Estimated by a model fitted to DFT

{"formula": "TiN(001) coating on fluorite-structured CeO₂(111)", "xc": "surrogate r2SCAN+rVV10", "remark": "this method failed a lab check: a work of adhesion's change between two substrates", "work of separation [J/m²]": 1.61}
{"formula": "cubic ZnTe(110)/cubic Gd₂Sn₂O₇(110)", "xc": "surrogate r2SCAN+rVV10", "work of separation [J/m²]": 0.39}
{"formula": "orthorhombic Ru₄Si₃(001)/orthorhombic Ru₅Si₃(010)", "xc": "surrogate r2SCAN+rVV10", "work of separation [J/m²]": 5.52}
{"formula": "monoclinic HfS₃(001)/tetragonal CuInSe₂(101)", "xc": "surrogate r2SCAN+rVV10", "work of separation [J/m²]": 0.2}